Surrogate-model predictions for known or invented materials (not simulated directly)

Calculations on the IrTe2/SnO monolayer contact with ML-r2SCAN+rVV10 with HSE06 band edges (remark: this method failed a lab check) yield an electron barrier of 2.26 eV. With ML-r2SCANh, we obtain for In2MoTeO8 [#65] a predicted band gap of 1.25 eV.